# Learned estimates of DFT results (not calculations)

triclinic CsKWF<sub>6</sub> in No. 2 by ML-r²SCAN+U+rVV10 (remark: without LO-TO splitting) -> ω<sub>max</sub>(Γ) 592 cm^-1
monoclinic AlZnGaSiO<sub>6</sub> in No. 8 by ML-DFT (r2SCAN) -> m<sub>h</sub> 3.5 m_e